ML estimates for possibly hypothetical materials:

crystal  symmetry  theory  ρ(300 K) [uOhm cm]
La3Sn9Te4Rh2  Pmmm, orthorhombic  ML-DFT (r2SCAN)  90